Please note that all values here are machine-learned estimates of the indicated method's results, not actual calculations or measurements. Some random noise has been added.

With the ML-r²SCAN functional, the energy of segregation (dopant at the optimal interface site minus dopant in the semiconductor) for an interstitial Ni atom placed at the Mo-on-Ge(110) interface (remark: an idealized interface) works out to about -1.54 eV.
Property: binding energy (positive if they attract) (between neutral defects); system: S_N-Y_B in h-BN; ML-HSE06 value: 2.8 eV.
Applied to Cu(001) in contact with TaN(001) (rock salt type) across an interface containing 0.62 ML of C (remark: this method has passed no lab check, and failed one on pairs that react), ML-r²SCAN+rVV10 gives the work of separation (relaxed, with the impurity staying on whichever surface gives the lower energy) as 3.1 J m-2.
Density functional theory with ML-r²SCAN puts the interface segregation energy (lowest-energy interface site minus semiconductor bulk site) for YZn on Si(110) with one Be atom in place of a host Si atom at the interface (remark: an idealized interface) at -2.21 eV.
If you need the relaxed work of separation (cost per unit area of detaching the film, with the impurity on the more favourable face) for delafossite-structured PdCoO2(01-12) covered first with 0.88 ML of Cl and then with Sb(0001) (remark: not checked against measurements), ML-r²SCAN gives 0.4 J m-2.
Checked the ML-r²SCAN segregation energy (minimum dopant energy over interface sites minus its energy within the semiconductor) for an interface between NiGe and Si(111) containing Te substituting for Si (remark: an idealized interface) and got -1.6 eV.
Property: segregation energy (energy change on moving the dopant from inside the semiconductor to its most stable interface site); system: the vanadium interstitial at the interface of SiGe(100) with an overlayer of Ca (fcc) (remark: an idealized interface); ML-r²SCAN value: -1.29 eV.
The entry for the Te2SnV cluster in α-Ge (remark: all defects neutral) records the ML-HSE06 cumulative binding energy as about 4.9 eV.
